Estimates, from a fitted model

For each compound: ML-estimated fundamental band gap [electron-volts]; ML-estimated energy of formation [eV/atom]; ML-estimated Debye temperature [K]
CsPb0.42Ge0.58I3: 1.4, -1.0, 115
K2Hg3Pb2O8: 2.0, -1.0, 181
Al1.23Na0.77S2.1: 4.1, -1.4, 309
CsInSi2S4.8O1.2: 3.5, -1.3, 228
InO6Sb0.95La0.05Sr2: 4.1, -2.5, 453
Li0.3Nb0.75Ta0.25S2: 0.55, -1.3, 314
Ba2V4(PbO6)3: 2.2, -2.1, 284
Nb2CuPS10: 1.5, -0.64, 250
SnSe0.96S0.04: 0.9, -0.45, 190
SrSbNO2: 2.5, -1.7, 311
GaP0.28Sb0.72: 1.0, -0.29, 304
CsCr3I7: 1.9, -0.79, 113
Dy2TeO6: 4.1, -2.9, 414
K2PdC0.4N1.6: 1.7, -0.25, 234
Hg7.5As3.6Er0.4Cl6: 1.8, -0.58, 141
Ba1.614Sm0.15H2.529I: 2.9, -1.1, 202
Fe0.9Cr0.1N2C2S2: 3.1, 0.10, 259
Tl3NbS4: 2.2, -0.68, 132
Sr3Y2WO9: 3.6, -3.3, 434
NaZnPS3O (space group I-4): 3.9, -1.2, 277
TiTlO2: 1.8, -2.3, 240
Sr2Zn2Sb2O: 1.0, -1.3, 245
CsNbS2O7: 3.8, -2.0, 259
K3Te2FeO9: 2.4, -1.7, 381
Nd2Cd3Sb4S12: 1.6, -0.9, 227
BaEuSnS4: 2.1, -1.7, 217
Sr4AgSb3O12: 3.4, -2.3, 399
Ca3SrSn2O6: 2.9, -2.6, 336
CeV2SbO8: 1.9, -2.6, 414
RbBSe2 (space group C2/c, No. 15): 2.8, -0.75, 141
K2TeBr4I2: 1.7, -1.0, 127
Rb3B3Se10: 2.3, -0.62, 156